Machine-learned estimates follow: all values approximate what the named method would give, and none is a calculation or measurement. Some random noise has been added.

We consider Hf at an interstitial site at the buried interface of CoSi-covered Ge(111) (remark: an idealized interface), for which the ML-predicted r2SCAN segregation energy (final minus initial energy as the dopant leaves the semiconductor interior for the best interface site) is -3.0 eV.
Note that the ML-predicted HSE06 defect binding energy (pair and separate parts all uncharged, positive means bound) for the nearest-neighbour configuration of the Mn_i defect and Bi substituting for O in CeO2 is 1.22 eV.
Applied to Rh(111)/KBr(001) (rock salt structure) with 4.1 atoms of N per square nanometre between film and substrate (remark: this method failed a lab check: a work of adhesion's change between two substrates), ML-predicted r2SCAN+rVV10 gives the interfacial work of separation (both surfaces relaxed, impurity retained by the one that binds it more strongly) as about 0.5 J/m2.
This section concerns Y on Si(110) with the Pt_i defect at the interface (remark: an idealized interface), whose segregation energy (dopant energy at the best interface site minus that inside the semiconductor) in ML-predicted r2SCAN is -3.2 eV.
We consider a vacancy with one As and three P on neighbouring lattice sites in germanium, for which the ML-predicted HSE06 total association energy (energy released when the vacancy and all dopants come together, all species neutral) is 6.2 eV.
